| Formula | Functional | Remark | Interfacial work of separation [J m⁻²] |
|---|---|---|---|
| Os (0001) on a Re-terminated ReB2 (0001) substrate | ML-r2SCAN+rVV10 | this method failed a lab check | 6.01 |
| Ta(110) on Y2Si2O7(111) (thortveitite structure) | ML-r2SCAN+rVV10 | this method failed a lab check | 1.66 |
| Mg (0001) on a Sr-terminated SrZrO3 (101) substrate | ML-r2SCAN+rVV10 | this method failed a lab check | 0.79 |
| Ni(111) on B-ended Ta2B(001) (CuAl2 structure) | ML-r2SCAN+rVV10 | this method failed a lab check | 4.91 |
| Cr(110) on NaTaO3(120) (orthorhombic perovskite structure) | ML-r2SCAN+rVV10 | this method failed a lab check | 1.66 |
| Ru (0001) on a TiB (101) substrate | ML-r2SCAN+rVV10 | this method failed a lab check | 4.84 |
| RuAl (110) on an Al-terminated V2AlC (0001) substrate | ML-r2SCAN+rVV10 | this method failed a lab check | 4.18 |
| Bi (0001) on a Pt-terminated PtCoO2 (0001) substrate | ML-r2SCAN+rVV10 | this method failed a lab check | 2.80 |
| Ir (001) on a ReB2 (10−10) substrate | ML-r2SCAN+rVV10 | this method failed a lab check | 5.77 |
| Sr (001) on a SrF2 (110) substrate | ML-r2SCAN+rVV10 | this method failed a lab check | 0.60 |
| Tl (0001) on a Si-terminated RuSi (111) substrate | ML-r2SCAN+rVV10 | this method failed a lab check | 1.47 |
| Ni (001) on a Ta2O5 (110) substrate | ML-r2SCAN+rVV10 | this method failed a lab check | 1.54 |
| Sb (0001) on a MoSi2 (001) substrate | ML-r2SCAN+rVV10 | this method failed a lab check | 0.98 |
| Pb (111) on a CaTiO3 (100) substrate | ML-r2SCAN+rVV10 | this method failed a lab check | 0.48 |
| Ta (110) on a MoC (10−11) substrate | ML-r2SCAN+rVV10 | this method failed a lab check | 4.72 |
| Os (0001) on a brookite-structured TiO2 (110) substrate | ML-r2SCAN+rVV10 | this method failed a lab check | 1.27 |